Learned estimates of DFT results for materials that may not exist (not first-principles results)

- CoEr2Cs3S6 (110) surface (space group F-43c): ML-r2SCAN γ_surf 0.40 J/m²
- Nb2MoRhNi2B4 (space group Pmm2): ML-r2SCAN room-temperature resistivity 46.2 μΩ·cm
- Pb4Zn2Si3O15S (space group P2_1), at 300 K: ML-r2SCAN isotopically pure lattice thermal conductivity 0.74 W/(m K)
- C4H17MnN3O10S (space group P-1): ML-r2SCAN+U incompressibility 28.9 GPa
- PbSbO(AsO4) (space group C2/c): ML-r2SCAN predicted band gap 2.83 eV
- Bi24RhAs7Se48 (space group Cm): ML-r2SCAN+rVV10 predicted band gap 0.64 eV
- Ac3O6B (space group Cmc2_1): ML-r2SCAN incompressibility 101 GPa
- WFe2MgLa6O14 (space group C2): ML-r2SCAN+U incompressibility 137 GPa
- Ca4SrO5 (space group C2/m), F atom occupying an O lattice site (F_O), in the growth that favours it most: ML-r2SCAN with HSE06 band edges (remark: further charges may be stable) defect formation enthalpy with the Fermi energy at midgap -0.89 eV
- Bi2Ni2O2SeCr (space group P4mm), neutral Se vacancy, Se-rich: ML-r2SCAN ΔE_f 2.60 eV
- NaRb2AsCl6 (space group I4/m): ML-r2SCAN+rVV10 m_e* 0.84 mₑ
- Ir3Cd on amorphous HfO2: ML-r2SCAN (remark: a learned potential made the glass) rigid work of separation 1.32 J/m²
- RhMn2Si (space group I-4m2), neutral Mn vacancy defect (Vac_Mn), Mn-rich: ML-r2SCAN ΔE_f 0.90 eV
- NbAlSr2O6 (space group Fm-3m), temperature: 300: ML-r2SCAN direction-averaged phonon thermal conductivity of the isotopically pure crystal at 300 K from the Boltzmann transport equation with r2SCAN 9.0 W/(m K)
- AgCu3NaGe (0001) surface (space group P6/mmm): ML-r2SCAN work function 3.35 eV
- CdS/InxAl1−xAs (x = 0.625) interface on InAs0.75P0.25(001): ML-HSE06 + spin-orbit coupling (remark: this method failed a lab check) hole barrier from the first layer into the second layer -1.13 eV
- IrTi–a-HfSiO4 interface: ML-r2SCAN (remark: a learned potential made the glass) rigid work of separation 2.24 J/m²
- Bi (space group R-3m), iron dissolved at low concentration: ML-r2SCAN+rVV10 heat of solution ΔH_sol from the pure element 2.13 eV
- Bi2O3 (130) surface (space group Cmcm): ML-r2SCAN γ_surf 0.24 J/m²
- Al2TiNb4Se (space group P-6m2): ML-r2SCAN incompressibility 147 GPa
- a-Sc2Zr2O7/AlGaAs2: ML-r2SCAN with hybrid band edges (remark: a learned potential made the glass; this method failed a lab check) CBO (insulator minus the semiconductor) 1.02 eV
- a-Si0.8Sr0.2O1.1N0.47/GaN: ML-r2SCAN with hybrid band edges (remark: a learned potential made the glass; this method failed a lab check) CBO (insulator minus the semiconductor) 2.87 eV
- glassy Al26.5La11.1Ti2O60.4: ML-r2SCAN+rVV10 (remark: a learned potential made the glass) dens. 4.28 g/cm³
- Au2Cu2ZnMgF24 (space group Cc): ML-HSE06 predicted band gap 2.31 eV